Compound & Method & Remark & Average cation coordination \\
\hline
amorphous (ZnO)$_{0.51}$(TiO$_2$)$_{0.49}$ & ML-r²SCAN+rVV10 & a learned potential made the glass & 5.00 \\
amorphous Si$_{0.74}$B$_{0.26}$O$_{0.748}$N$_{0.748}$ & ML-r²SCAN+rVV10 & a learned potential made the glass & 3.71 \\